Output of a DFT surrogate (not calculations)

Calculations on Fm-3m NaBr(110) on Fm-3m NiO(100) with ML-r2SCAN+rVV10 with HSE06 band edges yield a valence band discontinuity ΔE_v (positive if higher in NaBr) of -1.27 eV.
With ML-r2SCAN+rVV10 with HSE06 band edges, we obtain for Pr2O3(01-11) (P-3m1) on top of GaSb(110) (F-43m) (remark: 4f levels left out) a valence band discontinuity ΔE_v (positive if higher in Pr2O3) of -3.06 eV.
Calculations on CaI2(0001) (P-3m1) on top of TeO2(101) (P4_12_12) with ML-r2SCAN+rVV10 with HSE06 band edges yield a valence band discontinuity ΔE_v (positive if higher in CaI2) of 0.17 eV.
With ML-r2SCAN+rVV10 with HSE06 band edges, we obtain for BaTe2(101) (I4/mcm) on top of AlF3(10-14) (R-3c) a valence band discontinuity ΔE_v (positive if higher in BaTe2) of 6.89 eV.
Calculations on P41212 SiO2(001) on Pnnm RuSb2(110) with ML-r2SCAN+rVV10 with HSE06 band edges yield a valence band discontinuity ΔE_v (positive if higher in SiO2) of -3.59 eV.
Calculations on NdPO4(010) (P2_1/c) on top of Rb2TeCl6(111) (Fm-3m) with ML-r2SCAN+rVV10 with HSE06 band edges (remark: 4f levels left out) yield a valence band discontinuity ΔE_v (positive if higher in NdPO4) of -0.88 eV.
Calculations on CdS(11-20) (P6_3mc) on top of ZnAl2Te4(100) (I-4), coincidence cell 3 with ML-r2SCAN+rVV10 with HSE06 band edges yield a valence band discontinuity ΔE_v (positive if higher in CdS) of -0.32 eV.
With ML-r2SCAN+rVV10 with HSE06 band edges, we obtain for Ca2Ga2O5(010) (Ima2) on top of GaP(110) (F-43m) a valence band discontinuity ΔE_v (positive if higher in Ca2Ga2O5) of -2.26 eV.